These calculated values have been blurred a little, so none is exact

crystal; case; theory; charge-neutral pair binding energy [eV]
polar orthorhombic HfO2; N on the O site paired with Y replacing a Hf atom; approximate HSE06; 1.75